Machine-learning estimates for known or invented materials (not first-principles results)

With ML-r2SCAN with HSE06 band edges, we obtain for W vacancy in Zn5Cu2W8Se22O [P63/m] (remark: further charges may be stable) a transition level ε(0/-) measured from the VBM of 0.67 eV.